MgAlSiOx glass (Mg:Al:Si = 63:35:2) was studied in an ML model of a learned potential, where its density equals 2.9 g/cm³.